Machine-learning estimates for real and hypothetical materials.

According to ML-HSE06+D3, Si2Mo7Se5S61 (No. 1) has an estimated VBM–CBM gap of 2.38 eV.